Estimates for ideal, clean interfaces

With surrogate r²SCAN+rVV10, we obtain for the V3B4(112)/FeSi(100) interface (remark: this method failed a lab check: work of separation) a work of separation of 4.32 J/m². Calculations on the IrO2(100)/CuS(0001) interface with surrogate r²SCAN+rVV10 yield a work of separation of 1.53 J/m². With surrogate r²SCAN+rVV10, we obtain for an Al3Sc(111)/LaAlO3(10−10) (rhombohedral perovskite type) stack (remark: this method failed a lab check: a work of adhesion's change between two substrates) a work of separation of 1.29 J/m². With surrogate r²SCAN+rVV10, we obtain for the tetragonal MoO2(101)/LaInO3(110) interface (remark: this method failed a lab check: work of separation) a work of separation of 2.16 J/m². Calculations on the Mo2GaC(0001)/FePt(101) interface with surrogate r²SCAN+rVV10 yield a work of separation of 4.77 J/m². With surrogate r²SCAN+rVV10, we obtain for the IrSi(010)/Rh(111) interface a work of separation of 4.32 J/m². Calculations on the Li2Te(110)/SrCN2(01-12) interface with surrogate r²SCAN+rVV10 yield a work of separation of 0.44 J/m². With surrogate r²SCAN+rVV10, we obtain for I-42d CdSiAs2(101) on P3121 BaZnO2(01-12) a work of separation of 0.78 J/m². Calculations on the TiGe2(111)/Pt(100) interface with surrogate r²SCAN+rVV10 yield a work of separation of 3.87 J/m². Calculations on the SrCl2(111)/CaF2(111) interface with surrogate r²SCAN+rVV10 yield a work of separation of 0.37 J/m². With surrogate r²SCAN+rVV10, we obtain for Fm-3m Ag(110) on Immm Na2PtO2(011) (remark: this method failed a lab check: work of separation) a work of separation of 0.72 J/m². With surrogate r²SCAN+rVV10, we obtain for P-3m1 Ag2F(01-11) on C2/m Hf2Te(001) a work of separation of 1.56 J/m². Calculations on the Ti3InN(100)/Cr2AlC(0001) interface with surrogate r²SCAN+rVV10 yield a work of separation of 4.45 J/m². Calculations on the Cs(110)/Nb(110) interface with surrogate r²SCAN+rVV10 yield a work of separation of 0.71 J/m². Calculations on the VRh3(111)/Ti3AlC2(0001) interface with surrogate r²SCAN+rVV10 yield a work of separation of 5.29 J/m². Calculations on the CoSi(110)/Ti3InN(100) interface with surrogate r²SCAN+rVV10 yield a work of separation of 3.32 J/m². Calculations on the K2SiF6(111)/Ba3As2O8(0001) interface with surrogate r²SCAN+rVV10 yield a work of separation of 0.65 J/m². Calculations on the PdAs2(111)/Y5Si3(0001) interface with surrogate r²SCAN+rVV10 yield a work of separation of 3.38 J/m². With surrogate r²SCAN+rVV10, we obtain for the Na(110)/CaCd2P2(0001) interface (remark: this method failed a lab check: work of separation) a work of separation of 0.67 J/m². Calculations on I4/mmm Th2N2Te(103) on P-4m2 AlInAs2(112) [zincblende (110)] with surrogate r²SCAN+rVV10 yield a work of separation of 0.78 J/m². With surrogate r²SCAN+rVV10, we obtain for a Cu(111)/In2O3(11−20) (corundum structure) stack (remark: this method failed a lab check: a work of adhesion's change between two substrates) a work of separation of 1.5 J/m². With surrogate r²SCAN+rVV10, we obtain for the LuMg(110)/LiB3O5(100) interface (remark: this method failed a lab check: work of separation) a work of separation of 1.39 J/m². Calculations on the BaPd(111)/TbMg(100) interface with surrogate r²SCAN+rVV10 yield a work of separation of 1.69 J/m². Calculations on AgMg(110) on ZnF2(100) (rutile structure) with surrogate r²SCAN+rVV10 (remark: this method has passed no lab check, and failed one on pairs that react) yield a work of separation of 1.13 J/m².